Estimates, from a fitted model

For each compound: ML-estimated shear modulus μ [GPa]; ML-estimated volume per atom [Å³ per atom]
Sr<sub>2</sub>PtSb: 24.5, 29.4
Zr<sub>1.18</sub>Nb<sub>0.82</sub>AlC: 105, 15.70
Y<sub>3</sub>Cr<sub>18</sub>Si<sub>19</sub>: 117, 13.40
CsZnCl<sub>3</sub>: 6.9, 30.5
Mn<sub>1.1</sub>Sn<sub>2.9</sub>: 33.2, 21.2
FeCrIn: 53, 15.27
Nd3Ti2Ir4: 35.6, 19.58
Zn<sub>2</sub>Cu<sub>3</sub>Te<sub>4</sub>Se: 19.5, 24.2
Cs<sub>5</sub>TiP<sub>3</sub>: 7.7, 37.6
CoO₄Ta: 99, 10.87
GdHfClO<sub>7</sub>: 32.7, 14.27
Y<sub>2</sub>GaB: 45.9, 20.9
CoPdO<sub>3</sub>: 70, 10.10
Ba<sub>2</sub>GeO<sub>4</sub>: 34.3, 17.03
K<sub>0.06</sub>Rb<sub>0.94</sub>CoF<sub>3</sub>: 37.0, 14.25
SrMgO2: 72, 13.43
SrLa<sub>2</sub>B<sub>2</sub>O<sub>7</sub>: 47.3, 13.20
Ba<sub>2</sub>TiGeO<sub>6</sub>: 86, 13.07
Pr<sub>2</sub>Al<sub>2</sub>Co<sub>2</sub>SnO<sub>10</sub>: 66, 11.83
Mn6Zn4Co6Tc3O28: 40.9, 11.63
Ag<sub>2</sub>As: 23.8, 18.50
I<sub>2</sub>O<sub>7</sub>: 23.7, 14.39
Al3.08Pt0.92: 64, 15.78
TaV2Co: 95, 13.95